The numbers that follow are not calculations or measurements: all are machine-learned estimates of what the specified method would give. Some random noise has been added.

Method: ML-r²SCAN; property: relaxed work of separation (impurity left on the energetically preferred surface); structure: CuZn(110) deposited over 5.2 atoms of titanium per square nanometre on rock salt-type tantalum nitride (001) (remark: not checked against measurements); value: 2.41 J m-2.
In ML-HSE06, the binding energy (positive if they attract) (between neutral defects) associated with the Te_N-Pt_Si complex in β-silicon nitride is about 6.2 eV.
In the case of an interface between aluminum (fcc) and silicon(111) containing the sodium interstitial (remark: an idealized interface), the energy of segregation (dopant at the optimal interface site minus dopant in the semiconductor) from ML-r²SCAN is -2.2 eV.
For the E_bind for neutral defects (energy cost of separating the pair) of Cd on Ge's site next to interstitial Fe in zinc-blende SiGe (F-43m, an ordered alloy), ML-HSE06 yields 1.5 eV.
With ML-HSE06, the binding energy (positive if they attract) (between neutral defects) for F on Si's site next to interstitial Zn in diamond cubic Si (Fd-3m) is 2.93 eV.
Density functional theory with ML-r2SCAN+rVV10 puts the relaxed separation work (lower of the values for leaving the impurity on the film or on the substrate) for an interface holding sulfur at a coverage of 0.38 ML between titanium nitride (001) and tantalum(V) nitride (110) (remark: this method failed its lab check) at about 0.9 J m-2.
This section concerns a single lithium interstitial at the interface of ScAg on silicon(110) (remark: an idealized interface), whose best-site segregation energy in ML-r²SCAN is about -0.29 eV.
In ML-r2SCAN+rVV10, the work of adhesion (energy per area to part the interface into relaxed surfaces, leaving the impurity where the energy is lower) associated with the lanthanum(111)/hafnium carbide (001) stack with 8.2 phosphorus atoms per square nanometre between the layers (remark: this method has passed no lab check, and failed one on pairs that react) is 1.2 J m-2.
For the complex formed when an interstitial platinum atom joins the Sn2V cluster in diamond cubic Si (Fd-3m) (remark: all defects neutral), we find the ML-HSE06 interstitial trapping energy to be 3.4 eV.
Based on ML-HSE06, the pairing energy (energy released on pairing) for neutral pair from neutral constituents for Co_i-V_C in 4H-carborundum is estimated at 4.3 eV.
For the interface between copper(111) and lanthanum gallate (100) containing silicon at a dose of 9.4e14 cm^-2 (remark: this method failed a lab check: a work of adhesion's change between two substrates), we find the ML-r2SCAN+rVV10 work of adhesion (energy per area to part the interface into relaxed surfaces, leaving the impurity where the energy is lower) to be about 1.5 J m-2.
Q: What is the ML-r²SCAN interface segregation energy (lowest-energy interface site minus semiconductor bulk site) for substitutional silicon at the boundary between germanium(110) and a film of rhodium silicide (remark: an idealized interface)? A: -0.5 eV.
The short answer is that the ML-HSE06 binding energy E_b for neutral defects (positive if bound) for the C_Ga-Bi_O complex in beta-Ga2O3 is 1.63 eV.
According to ML-HSE06, the E_bind (isolated defects minus complex) for neutral pair from neutral constituents for a N interstitial defect paired with a Li interstitial defect in diamond-cubic Ge equals 1.6 eV.
For interstitial nitrogen placed at the vanadium nitride-on-silicon(110) interface (remark: an idealized interface), the segregation energy (minimum dopant energy over interface sites minus its energy within the semiconductor) at the ML-r²SCAN level of theory is -1.84 eV.
With ML-HSE06, the binding energy (positive if they attract) (between neutral defects) for the Ag(Si)–Sr(Ge) complex in zinc blende Si0.5Ge0.5 (F-43m, an ordered alloy) is 1.5 eV.
As for substitutional bismuth at an interface site in the vanadium digermanide (CrSi2 type)/silicon(001) stack (remark: an idealized interface), the minimum segregation energy (interface minus semiconductor interior, at the most favourable site) with ML-r²SCAN comes out at -1.02 eV.
We report the ML-r²SCAN relaxed separation energy per unit area for silver(111) deposited over 3.2 hydrogen atoms per square nanometre on Ti-terminated Ti₂SC(0001) (remark: not checked against measurements) as about 2.2 J m-2.
